Machine-learning estimates for known or invented materials (not simulated directly).

We ran ML-r2SCAN meta-GGA on the a-SiO2/Cu3Tc interface (remark: a learned potential made the glass; this method failed a lab check) and found that its effective work function (EWF) is 4.1 eV.
When the a-HfO2/crystalline HfTi interface is calculated with ML-r2SCAN meta-GGA (remark: a learned potential made the glass; this method failed a lab check), the effective work function (EWF) is 3.6 eV.
When ScNi on amorphous HfO2 is calculated with ML-r2SCAN meta-GGA (remark: a learned potential made the glass; this method failed a lab check), the effective work function (EWF) is 3.4 eV.
We ran ML-r2SCAN meta-GGA on the a-HfO2/Mo3Y interface (remark: a learned potential made the glass; this method failed a lab check) and found that its effective work function (EWF) is 3.4 eV.